Output of a DFT surrogate for possibly hypothetical materials.

We ran ML-r²SCAN on a neutral Rh vacancy in ZrRh3B [Pm-3m] (Rh-rich) and found that its formation energy is 1.9 eV. When Va_Cu[0] in Cu2PbS3 [No. 36] (Cu-rich regime) is calculated with ML-r²SCAN, the formation energy is 0.9 eV. When Va_Cu[0] in stannite copper magnesium tin sulfide (Cu-rich regime) is calculated with ML-r²SCAN, the formation energy is 0.7 eV. When a neutral O vacancy in C8H16N2O2 [P21/c] (O-rich) is calculated with ML-HSE, the formation energy is 3.3 eV. When Va_S[0] in Ag2MgSnS4 [No. 7] (S-rich regime) is calculated with ML-r²SCAN, the formation energy is 1.9 eV. We ran ML-r²SCAN on Va_Ho[0] in Ho3Pd2In3 [No. 189] (Ho-rich regime) and found that its formation energy is 2.9 eV. We ran ML-r²SCAN on Va_C[0] in W3RuC4 [No. 187] (C-rich regime) and found that its formation energy is 2.0 eV. When a neutral O vacancy in PtTi16V7O40 [P-1] (O-rich) is calculated with ML-r²SCAN+U, the formation energy is 4.9 eV.